# Neural-network predictions (not simulated directly)

an ML model of a dielectric-dependent hybrid with spin–orbit coupling run on interface of β-(In₀.₁₂₅Ga₀.₈₇₅)₂O₃ with β-AlIn₀.₂₅Lu₀.₇₅O₃ on a (010) β-Al₀.₅Ga₁.₅O₃ substrate (remark: this method failed a lab check) finished: conduction-band offset (β-AlIn₀.₂₅Lu₀.₇₅O₃ minus β-In₀.₂₅Ga₁.₇₅O₃) = 1.61 eV
an ML model of a dielectric-dependent hybrid with spin–orbit coupling run on β-Al0.25In0.25Ga1.5O3/β-Al1.25Ga0.75O3 on β-Al1.25Ga0.75O3(−201) (remark: this method failed a lab check) finished: conduction-band offset (β-Al₁.₂₅Ga₀.₇₅O₃ minus β-Al₀.₂₅In₀.₂₅Ga₁.₅O₃) = 1.08 eV
an ML model of a dielectric-dependent hybrid with spin–orbit coupling run on PbHfO3/Ba0.5Sr0.5HfO3 on LaScO3(001) (remark: this method failed a lab check) finished: conduction-band offset (Ba₀.₅Sr₀.₅HfO₃ minus PbHfO₃) = 1.40 eV
an ML model of a dielectric-dependent hybrid with spin–orbit coupling run on interface of Ba₀.₅Pb₀.₅TiO₃ with YInO₃ on a (001) YInO₃ substrate (remark: this method failed a lab check) finished: conduction-band offset (YInO₃ minus Ba₀.₅Pb₀.₅TiO₃) = 1.53 eV
an ML model of a dielectric-dependent hybrid with spin–orbit coupling run on interface of LaScO₃ with K₀.₅Ag₀.₅TaO₃ on a (001) BaTiO₃ substrate (remark: this method failed a lab check) finished: conduction-band offset (K₀.₅Ag₀.₅TaO₃ minus LaScO₃) = -2.45 eV
an ML model of a dielectric-dependent hybrid with spin–orbit coupling run on interface of β-(Al₀.₃₇₅Ga₀.₆₂₅)₂O₃ with β-(In₀.₂₅Ga₀.₇₅)₂O₃ on a (2̄01) β-Ga₂O₃ substrate (remark: this method failed a lab check) finished: conduction-band offset (β-In₀.₅Ga₁.₅O₃ minus β-Al₀.₇₅Ga₁.₂₅O₃) = -0.77 eV
an ML model of a dielectric-dependent hybrid with spin–orbit coupling run on interface of SrSnO₃ with SrHf₀.₇₅Sn₀.₂₅O₃ on a (001) PrScO₃ substrate (remark: this method failed a lab check) finished: conduction-band offset (SrHf₀.₇₅Sn₀.₂₅O₃ minus SrSnO₃) = 2.44 eV
an ML model of a dielectric-dependent hybrid with spin–orbit coupling run on LaSc0.25Lu0.75O3/PbTiO3 on La0.5Bi0.5ScO3(001) (remark: this method failed a lab check) finished: conduction-band offset (PbTiO₃ minus LaSc₀.₂₅Lu₀.₇₅O₃) = -3.37 eV